Estimated by a model fitted to DFT

Crystal  Functional  Remark  Work of separation per unit area [J m⁻²]
hexagonal MgB$_{2}$(0001) on top of hexagonal ScB$_{2}$(0001)  estimated r²SCAN+rVV10  -  7.18
trigonal Ti$_{2}$O(01$\bar{1}$1) on top of perovskite CaSnO$_{3}$(010)  estimated r²SCAN+rVV10  this method failed a lab check: work of separation  3.77